A machine-learned model estimated all of the following values to approximate the stated functional; they are not calculations or measurements. Some random noise has been added.

Checked the ML-HSE06 association energy for neutral defects (positive = bound) for Nb on Si's site next to interstitial Co in diamond cubic Si (Fd-3m) and got about 1.66 eV.
If you need the binding energy (positive if they attract) (between neutral defects) for the Te<sub>Si</sub>–Hf<sub>i</sub> complex in diamond cubic silicon (#227), ML-HSE06 gives 0.7 eV.
The ML-HSE06 value of the binding energy (positive if they attract) (between neutral defects) for a fluorine–hydrogen defect pair (F_{Ge}–H_{Si}) in zinc-blende Si0.5Ge0.5 (ordered alloy phase) is about 2.84 eV.
The ML-HSE06 interstitial detachment energy (cost of moving the added interstitial far from the cluster, all species neutral) for diamond-cubic germanium containing an extra O atom between lattice sites attached to a cluster of three Si substituted next to a vacancy is about 3.2 eV.
The ML-HSE06 value of the binding energy of the complex for neutral defects (> 0 is attractive) for Fe on Ge's site next to Te on Ge's site in diamond-cubic Ge (Fd-3m) is 2.2 eV.
ML-HSE06 | interstitial Ni next to interstitial vanadium in diamond cubic Si (Fd-3m) | binding energy (positive if they attract) (between neutral defects) | 1.0 eV
Q: What is the ML-HSE06 binding energy of the complex (neutral pair from neutral constituents, positive if bound) for a pair made of a substitutional silver atom and a substitutional molybdenum atom in Si-I? A: 0.5 eV.
In the ML-HSE06 description of the defect in diamond cubic Si (Fd-3m) made by adding an extra S atom between lattice sites to a single BV defect, the capture energy (drop in energy on adding one neutral interstitial to the neutral cluster) is 5.8 eV.
In the case of the Ti-Te pair (Ti(Ge)–Te(Ge)) in diamond-cubic Ge, the binding energy (positive if they attract) (between neutral defects) from ML-HSE06 is 1.5 eV.
Modelling a pair made of an O interstitial defect and a Fe interstitial defect (O<sub>i</sub>–Fe<sub>i</sub>) in α-germanium with ML-HSE06, one finds that the pair binding energy (neutral pair from neutral constituents, positive means attraction) is 0.7 eV.
What does ML-HSE06 give for the binding energy (> 0 is attractive) for neutral defects of the fluorine interstitial next to a carbon atom occupying a germanium lattice site in zinc-blende Si₀.₅Ge₀.₅ (F-43m, No. 216, modeled as an ordered alloy)? 1.00 eV.
